A fitted model's guesses for possibly hypothetical materials (not calculations)

ML-r2SCAN+rVV10 gives the lithium samarium sulfide LiSmS2 (P1, No. 1) (remark: without LO-TO splitting) a highest Γ-point phonon frequency of 373 cm⁻¹.
ML-PBEsol predicts that Ti6Si2Ni (P-62m, No. 189) has a ρ(300 K) of 51 uOhm cm.
ML-r2SCAN predicts that the Mg-In-Bi compound Mg4In5Bi2 (P-1, No. 2) (remark: without LO-TO splitting) has a highest Γ-point phonon frequency of 219 cm⁻¹.
ML-r2SCAN gives the Ni-Zn-Al compound Ni15ZnAl4 (Pmn21, No. 31) an enthalpy of formation of -0.3 eV per atom.
ML-r2SCAN gives Cr3In/amorphous HfO2 (remark: a learned potential made the glass; this method failed a lab check) a Φm,eff of 4.0 eV.
ML-r2SCAN predicts that Pt3Ru/amorphous HfO2 (remark: a learned potential made the glass) has a work per unit area to separate the interface without relaxation of 1.6 J/m².
ML-HSE06 predicts that the (010) surface of BeZn2O3 (Imm2) (from the bulk band edges) has an IP of 7.0 eV.
an ML model of a dielectric-dependent hybrid + spin-orbit coupling predicts that the β-Ga1.25Al0.75O3/β-Al1.25In0.5Ga0.25O3 heterojunction, pseudomorphic on β-Al1.25In0.5Ga0.25O3(010) (remark: this method failed a lab check) has a valence band offset (β-Al0.75Ga1.25O3 relative to β-Al1.25In0.5Ga0.25O3) of 0.2 eV.
ML-r2SCAN gives amorphous Ge24Sb23Te53 (remark: a learned potential made the glass) a static dielectric constant of 41.
ML-r2SCAN gives Tc3Ni/amorphous HfO2 (remark: a learned potential made the glass; this method failed a lab check) a Φm,eff of 4.2 eV.
ML-r2SCAN predicts that the lead yttrium oxide PbY3O6 (R-3, No. 148) (temperature: 300) has an isotopically pure average lattice thermal conductivity at room temperature (r2SCAN, BTE) of 5 W/mK.
ML-r2SCAN+rVV10 gives a-W10Si17Te14S59 (remark: a learned potential made the glass) an elastic modulus of 17 GPa.
ML-r2SCAN+rVV10 gives neutral Vac_Se in yttrium platinum selenide Y2PtSe (R-3m, No. 166) (in the selenium-rich limit) a formation enthalpy of 4.6 eV.
ML-r2SCAN+rVV10 gives HfRuSeO3 (C222, No. 21) an enthalpy of formation of -2.1 eV per atom.
ML-r2SCAN+rVV10 gives Sc2Se3(001) on a Zr3GeO8(001) substrate (remark: this method failed a lab check) a work per unit area to separate the interface into two free surfaces of 1.1 J/m².
ML-r2SCAN gives Sc2PtGa3 (P3m1) a B0 of 110 GPa.
ML-HSE06 gives N_O in SrWO4 (strontium tungstate) (P4/nbm, No. 125) (remark: further charges may be stable) an acceptor ionization energy (0/1-) of 2.5 eV.
ML-r2SCAN+rVV10 with HSE06 band edges predicts that P41212 TeO2(101) on P-4m2 Ga2AsP(112) [zincblende (110)] has a valence band offset (TeO2 relative to Ga2AsP) of -2.3 eV.
ML-r2SCAN predicts that amorphous SiO2/HfO2 with a mixed-oxide dipole layer (50% Ge, 50% Sm) (remark: a learned potential made the glass; this method failed a lab check; the HfO2 is largely crystalline) has a Vth shift of -0.26 V.
ML-r2SCAN predicts that a-Si0.82Al0.18O1.413N0.331 (remark: a learned potential made the glass) has a predicted band gap including tail states of 4.1 eV.
ML-r2SCAN+rVV10 with HSE06 band edges gives the CuInSe2(110)/Ca2AsI(0001) interface a valence band offset (CuInSe2 relative to Ca2AsI) of -0.1 eV.
ML-HSE06 + spin-orbit coupling gives the AlP/In0.25Al0.5625Ga0.1875As0.4375Sb0.5625 heterojunction, pseudomorphic on GaAs(001) (remark: this method failed a lab check) a valence band offset (AlP relative to In0.25Al0.5625Ga0.1875As0.4375Sb0.5625) of -1.5 eV.
ML-r2SCAN+rVV10 with HSE06 band edges predicts that Cmcm BaPdS2(110) on P-3m1 CaMg2As2(10-11) has a valence band offset (BaPdS2 relative to CaMg2As2) of -0.9 eV.
ML-r2SCAN predicts that a-(SnO2)0.57(SrO)0.36(ZnO)0.07 (remark: a learned potential made the glass) has a static dielectric constant of 14.